A fitted model's guesses for materials that may not exist.

- Im-3m Mo(110) on a Pm-3m HfIr3(111) substrate: ML-r2SCAN+rVV10 (remark: this method failed a lab check) work of separation per unit area 5.84 J/m²
- SiGe(110)/MoNi4 interface: ML-r2SCAN with HSE06 band edges (remark: this method failed a lab check) barrier height ΦBn 0.71 eV
- Pna21 ZnCl2(100)/Fm-3m Ag2Se(110) junction, coincidence cell 2: ML-r2SCAN+rVV10 with HSE06 band edges valence band lineup (film measured from the substrate) -2.49 eV
- monoclinic Cu3O2Se (space group P21): ML-r2SCAN+rVV10 ΔEf -0.54 eV per atom
- triclinic Si18H14O2S2 (space group P-1): ML-r2SCAN+rVV10 hole effective mass mp* 1.40 m_e
- Mg2In3TiS8 (space group R-3m): ML-r²SCAN r2SCAN high-frequency relative permittivity 6.28
- orthorhombic In4Si (space group Cmcm), neutral missing indium atom (v_In), In-rich: ML-r²SCAN formation enthalpy 0.26 eV
- monoclinic C14H13NO (space group Pc): ML-HSE06, on the structure from r2SCAN+rVV10 ε∞ (HSE06) 2.96
- TiS3 monolayer supported on Cd(10-10): ML-r2SCAN+rVV10 with HSE06 band edges (remark: this method failed a lab check) barrier height ΦBn 0.17 eV
- Ba2Mn3Ni6TeO16 (space group I41/acd), (103) surface, from the bulk band edges: ML-HSE06 ionisation energy 5.37 eV
- cubic La8InY7O24 (space group Pm-3m), (110) face: ML-r²SCAN E_surf 1.17 J/m²
- P-6m2 MoP(10-10)/Fd-3m Ge(110) stack: ML-r2SCAN+rVV10 with HSE06 band edges (remark: this method failed a lab check) barrier height ΦBn 0.52 eV